Estimated by a model fitted to DFT

When orthorhombic Sr$_{2}$SnS$_{4}$(100) on top of rhombohedral LaAlO$_{3}$(11$\bar{2}$0) is calculated with estimated r2SCAN+rVV10, the work of separation is 0.7 J/m².
When tetragonal TaAs(103) on top of tetragonal MgTa$_{2}$O$_{6}$(100) is calculated with estimated r2SCAN+rVV10 (remark: this method failed a lab check: work of separation), the work of separation is 0.5 J/m².
When tetragonal SrNb$_{4}$O$_{6}$(001) on top of cubic Pd$_{3}$Sn(100) is calculated with estimated r2SCAN+rVV10, the work of separation is 1.9 J/m².
When Pbcn Mo2C(101) on R-3m TlBiS2(0001) is calculated with estimated r2SCAN+rVV10 (remark: this method failed a lab check: work of separation), the work of separation is 1.3 J/m².
We ran estimated r2SCAN+rVV10 on cubic Ir(111) on top of cubic LaB$_{6}$(111) and found that its work of separation is 3.2 J/m².
When cubic LiF(100) on top of cubic LiZnP(110) is calculated with estimated r2SCAN+rVV10, the work of separation is 0.4 J/m².
We ran estimated r2SCAN+rVV10 on cubic Al(111) on top of orthorhombic MoO$_{3}$(100) (remark: this method failed a lab check: work of separation) and found that its work of separation is 2.4 J/m².
We ran estimated r2SCAN+rVV10 on cubic V(110) on top of tetragonal TeO$_{2}$(110) (remark: this method failed a lab check: work of separation) and found that its work of separation is 4.7 J/m².
We ran estimated r2SCAN+rVV10 on Cmcm YGe3(010) on P63/mmc Ti2AlC(0001) and found that its work of separation is 4.1 J/m².
We ran estimated r2SCAN+rVV10 on cubic BeSe(110) on top of rhombohedral TeO$_{3}$(01$\bar{1}$2) and found that its work of separation is 1.8 J/m².
We ran estimated r2SCAN+rVV10 on monoclinic TiO(201) on top of tetragonal Sm$_{2}$O$_{2}$Te(103) (remark: this method failed a lab check: work of separation) and found that its work of separation is 2.1 J/m².
When cubic Au(100) on top of tetragonal Ta$_{4}$N$_{5}$(100) is calculated with estimated r2SCAN+rVV10, the work of separation is 2.3 J/m².